Surrogate-model predictions

{"compound": "bcc Ra(110) on a B27-TiB(001) substrate", "method": "ML-predicted r²SCAN+rVV10", "work per unit area to separate the interface into two free surfaces [J/m2]": 1.65}
{"compound": "tetragonal NbP(103) on an orthorhombic Ti3B4(001) substrate", "method": "ML-predicted r²SCAN+rVV10", "work per unit area to separate the interface into two free surfaces [J/m2]": 3.49}
{"compound": "I4/mmm HfH2(101) on I-42d ZnCN2(110)", "method": "ML-predicted r²SCAN+rVV10", "remark": "this method failed a lab check: work of separation", "work per unit area to separate the interface into two free surfaces [J/m2]": 0.92}
{"compound": "monoclinic Pd7Se2(10-1) on an antiperovskite K3AuO(110) substrate", "method": "ML-predicted r²SCAN+rVV10", "remark": "this method failed a lab check: work of separation", "work per unit area to separate the interface into two free surfaces [J/m2]": 0.96}